Surrogate-model predictions

Crystal; Space group; System; Method; Remark; Result
HfO2; Pca21; nearest-neighbour configuration of a single Li atom replacing Hf and Fe on the Hf sublattice; ML-HSE06; -; binding energy (positive if they attract) (Fe_Hf(0) + Li_Hf(0) → Fe_Hf–Li_Hf(0)) 0.69 eV
4H-SiC; P63mc; substitutional Be on the C site next to the O_i defect; surrogate HSE06; shallow levels aren't counted; location of ε(+1/0) above the valence band edge 0.59 eV